Surrogate-model predictions

half-Heusler YPtSb(110) on cubic AgSbF₆(110) / estimated r2SCAN+rVV10 / work of interfacial separation: 2.3 J m⁻²
tetragonal FePd(101) on cubic Laves phase PrPt₂(100) / estimated r2SCAN+rVV10 / work of interfacial separation: 3.1 J m⁻²
P6/mmm ThNi2(10-11) on Pm-3m Mg3NF3(100) / estimated r2SCAN+rVV10 (remark: this method failed a lab check: work of separation) / work of interfacial separation: 1.2 J m⁻²
Cmcm NiB(111) on P-3m1 Pr2O2S(0001) / estimated r2SCAN+rVV10 (remark: this method failed a lab check: work of separation) / work of interfacial separation: 1.2 J m⁻²
hexagonal MoN(101̄0) on monoclinic Ba₂ZnO₃(001) / estimated r2SCAN+rVV10 (remark: this method failed a lab check: work of separation) / work of interfacial separation: 1.8 J m⁻²
Im-3m Nb(110) on C2/m In2Si2O7(010) / estimated r2SCAN+rVV10 (remark: this method failed a lab check: work of separation) / work of interfacial separation: 2.8 J m⁻²
B2 TbMg(100) on hexagonal Zr₃Al₃C₅(0001) / estimated r2SCAN+rVV10 / work of interfacial separation: 2.6 J m⁻²
Cd(0001) coating on TiSi₂(010) (C54 structure) / estimated r2SCAN+rVV10 (remark: this method has passed no lab check, and failed one on pairs that react) / work of separation (WoS): 1.4 J m⁻²
Rh(001) coating on B-ended ZrB₂(0001) (aluminium diboride structure) / estimated r2SCAN+rVV10 (remark: this method has passed no lab check, and failed one on pairs that react) / work of separation (WoS): 5.8 J m⁻²
cubic Pd₃Sn(111) on fcc Au(100) / estimated r2SCAN+rVV10 / work of interfacial separation: 2.6 J m⁻²
tetragonal NbTe₄(100) on γ-AgI(110) / estimated r2SCAN+rVV10 (remark: this method failed a lab check: work of separation) / work of interfacial separation: 0.4 J m⁻²
cubic Nb₃Ge(110) on fcc Co(111) / estimated r2SCAN+rVV10 / work of interfacial separation: 3.9 J m⁻²
pyroxene-type BiGaO₃(001) on hexagonal K₃P(101̄0) / estimated r2SCAN+rVV10 / work of interfacial separation: 0.7 J m⁻²
RuAl(110) coating on ZnF₂(110) (rutile structure) / estimated r2SCAN+rVV10 (remark: this method failed a lab check: a work of adhesion's change between two substrates) / work of separation (WoS): 0.9 J m⁻²
C15 YNi₂(111) on rhombohedral MoS₂(0001) / estimated r2SCAN+rVV10 (remark: this method failed a lab check: work of separation) / work of interfacial separation: 1.8 J m⁻²
orthorhombic RuB₂(001) on zircon-type ZrSiO₄(110) / estimated r2SCAN+rVV10 (remark: this method failed a lab check: work of separation) / work of interfacial separation: 1.4 J m⁻²